Properties predicted by machine learning for materials that may not exist (not calculations).

With ML-r2SCAN on a learned potential's paths, we obtain for strontium interstitial migration in Sr3SiO (space group #74) (ion charge: 2, path: the easiest) a migration barrier of 0.12 eV.